# Machine-learning estimates for materials that may not exist (not first-principles results)

When TaIr on c-BN(110) is calculated with ML-r2SCAN, the interface energy is 3.93 J m⁻².
When an Au/Ga2AsP (001) Schottky contact is calculated with ML-r2SCAN, the interface energy is 0.57 J m⁻².
When Ag on AlSb(001) is calculated with ML-r2SCAN, the interface energy is 0.67 J m⁻².
When a VB2/InAs (110) Schottky contact is calculated with ML-r2SCAN, the interface energy is 1.75 J m⁻².
When NiSb on InP(110) is calculated with ML-r2SCAN, the interface energy is 0.79 J m⁻².
We ran ML-r2SCAN on a Zr2Ga/AlAs (110) Schottky contact and found that its interface energy is 0.28 J m⁻².
We ran ML-r2SCAN on a Nb6C5/Ga2AsSb (001) Schottky contact and found that its interface energy is 1.20 J m⁻².
When a NiSi2/GaP (110) Schottky contact is calculated with ML-r2SCAN, the interface energy is 0.89 J m⁻².
When a Ca5Au2/InAlAs2 (001) Schottky contact is calculated with ML-r2SCAN, the interface energy is -1.35 J m⁻².
We ran ML-r2SCAN on an α-FeSi2/β-Ga2O3 (010) Schottky contact and found that its interface energy is 0.81 J m⁻².
When an ErSi/β-Ga2O3 (001) Schottky contact is calculated with ML-r2SCAN, the interface energy is -3.49 J m⁻².
We ran ML-r2SCAN on a WB2/CdTe (001) Schottky contact and found that its interface energy is 1.81 J m⁻².
When a Zr2Cu/GaP (110) Schottky contact is calculated with ML-r2SCAN, the interface energy is -1.15 J m⁻².
We ran ML-r2SCAN on VCoSi on 3C-SiC(001) and found that its interface energy is 2.58 J m⁻².
We ran ML-r2SCAN on a Mg2La/ZnS (110) Schottky contact and found that its interface energy is -2.18 J m⁻².
We ran ML-r2SCAN on a VNi2Ga/ZnO (10-10) Schottky contact and found that its interface energy is 0.95 J m⁻².
We ran ML-r2SCAN on a W5Si3/InGaP2 (001) Schottky contact and found that its interface energy is 1.24 J m⁻².
When an IrO2/AlN (0001) Schottky contact is calculated with ML-r2SCAN, the interface energy is -4.13 J m⁻².
When a PdAs2/BeTe (110) Schottky contact is calculated with ML-r2SCAN, the interface energy is 1.07 J m⁻².
When Ti5Sn3 on Ga2AsP(001) is calculated with ML-r2SCAN, the interface energy is -0.19 J m⁻².
When NbSn2 on Si(001) is calculated with ML-r2SCAN, the interface energy is 1.02 J m⁻².
We ran ML-r2SCAN on Pd2B on Ge(111) and found that its interface energy is 0.19 J m⁻².
We ran ML-r2SCAN on a VGe2/BeTe (001) Schottky contact and found that its interface energy is 1.16 J m⁻².
We ran ML-r2SCAN on MgIn on ZnO(000-1) and found that its interface energy is -3.54 J m⁻².